# Surrogate-model predictions for real and hypothetical materials

[ML-DFT-r2SCAN] (021)-oriented monoclinic Ca2SnGeS4 surface (space group P2_1, no. 4): ionisation energy = 4.6 eV
[ML-r2SCAN+rVV10] (001)-oriented monoclinic Mg4SbTe3 surface (space group P2_1, no. 4): ionisation energy = 5.3 eV